Machine-learning estimates, not calculations

At the ML-HSE06 hybrid DFT level, a nearest-neighbor Sn_Hf–Li_Hf pair in m-HfO2 shows an Eb (Li_Hf• + Sn_Hf× → (Li_Hf-Sn_Hf)•, isolated defects minus complex) of 0.2 eV.